Formula & Space group & Theory & Result \\
\hline
SrCa(BO3)F & Cm & ML-HSE06 & electronic dielectric constant 2.61 \\
lithium orthoniobate (Li$_3$NbO$_4$) & P$\bar{1}$, #2 & ML-r2SCAN & electronic dielectric constant 3.77 \\
PrPmH$_2$S$_2$ & R$\bar{3}$m, #166 & ML-r2SCAN & high-frequency dielectric constant ε$_∞$ (r2SCAN) 6.63 \\
Gd3ScTa12O36 & Cm & ML-r2SCAN & electronic dielectric constant 4.80 \\
NbMgF$_7$ & P2$_1$/m, #11 & ML-HSE06 & electronic dielectric constant 2.19 \\
Sn$_2$Zn$_3$O$_7$ & Cmc2$_1$, #36 & ML-HSE06 & electronic dielectric constant 4.06 \\
BeLuRbCl$_6$ & P2$_1$/m, #11 & ML-HSE06 & electronic dielectric constant 2.69 \\
Gd$_2$Ca$_2$O$_5$ & P$\bar{1}$, #2 & ML-r2SCAN & electronic dielectric constant 3.85 \\
CuCsSiS$_4$ & R3, #146 & ML-r2SCAN & high-frequency dielectric constant ε$_∞$ (r2SCAN) 5.09 \\
Mn$_3$O$_5$Be & Pbam, #55 & ML-HSE06 & electronic dielectric constant 5.13 \\
BaPt(PO4)2 & C2/m & ML-r2SCAN & electronic dielectric constant 3.54 \\
Na$_3$Li$_3$SiBiO$_8$ & P2/c, #13 & ML-r2SCAN & high-frequency dielectric constant ε$_∞$ (r2SCAN) 3.20 \\
LiSbSe$_2$ & Fd$\bar{3}$m, #227 & ML-r2SCAN & high-frequency dielectric constant ε$_∞$ (r2SCAN) 12.1 \\
TlNa$_3$F$_6$ & R$\bar{3}$, #148 & ML-HSE06 & electronic dielectric constant 2.01 \\
Ca2NbN3 & Cmc21 & ML-HSE06 & electronic dielectric constant 4.91 \\
Ca2ZnS3 & Cc & ML-HSE06 & electronic dielectric constant 4.05 \\
SbB$_7$O$_{12}$ & P$\bar{1}$, #2 & ML-PBE0 & electronic dielectric constant 2.60 \\
In$_2$Zn$_2$Mg$_3$Te$_2$Se$_6$ & P2$_1$, #4 & ML-r2SCAN & high-frequency dielectric constant ε$_∞$ (r2SCAN) 5.86 \\
cesium cyanide (CsCN) & Cc, #9 & ML-r2SCAN & high-frequency dielectric constant ε$_∞$ (r2SCAN) 2.29 \\
Ba(N3)2 & P21/m & ML-HSE06 & electronic dielectric constant 2.86 \\
MgAg$_2$O$_4$ & I4$_1$/amd, #141 & ML-r2SCAN & high-frequency dielectric constant ε$_∞$ (r2SCAN) 6.18 \\
Si$_{14}$H$_7$WC$_{14}$O$_6$ & Cm, #8 & ML-r2SCAN & electronic dielectric constant 4.12 \\
HfAu$_3$MgN$_5$ & R3m, #160 & ML-r2SCAN & high-frequency dielectric constant ε$_∞$ (r2SCAN) 9.4 \\
InMgPTe & Pmn2$_1$, #31 & ML-r2SCAN and r2SCAN+rVV10 & electronic dielectric constant 7.17 \\
CrMgCO$_4$ & Imma, #74 & ML-HSE06, on the structure from r2SCAN+U & electronic dielectric constant 3.21 \\
LaGd3MnGe3O14 & Pmc21 & ML-r2SCAN and HSE06 & electronic dielectric constant 4.32 \\
Hf$_2$GeO$_6$ & P2$_1$2$_1$2$_1$, #19 & ML-HSE06, on the structure from r2SCAN+U & electronic dielectric constant 4.05 \\
tin ditelluride (SnTe$_2$) & P2$_1$/c, #14 & ML-r2SCAN and r2SCAN+rVV10 & electronic dielectric constant 9.8 \\
gadolinium zirconate (Gd$_2$Zr$_2$O$_7$) & Cc, #9 & ML-r2SCAN & high-frequency dielectric constant ε$_∞$ (r2SCAN) 4.51 \\
Ca$_8$As$_5$F & I$\bar{4}$, #82 & ML-HSE06 & electronic dielectric constant 7.46 \\
Al$_2$AsP & R3, #146 & ML-r2SCANh & electronic dielectric constant 7.55 \\
MoCd$_6$Mg$_4$Se$_{11}$ & P1, #1 & ML-r2SCAN and r2SCAN+rVV10 & electronic dielectric constant 6.11 \\